Machine-learning estimates, not calculations

orthorhombic Cu3Sn(001)/rhombohedral RbErS2(10-14) by ML-estimated r2SCAN+rVV10 (remark: this method failed a lab check: work of separation) → ideal work of separation 0.7 J/m²
tetragonal MnPd(001)/rhombohedral Pd20Te7(01-12) by ML-estimated r2SCAN+rVV10 → ideal work of separation 3.3 J/m²
tetragonal NbAs(001)/cubic Na3OCl(100) by ML-estimated r2SCAN+rVV10 (remark: this method failed a lab check: work of separation) → ideal work of separation 1.9 J/m²
cubic RhSi(100)/tetragonal HgCdTe2(100) [zincblende (110)] by ML-estimated r2SCAN+rVV10 (remark: this method failed a lab check: work of separation) → ideal work of separation 0.9 J/m²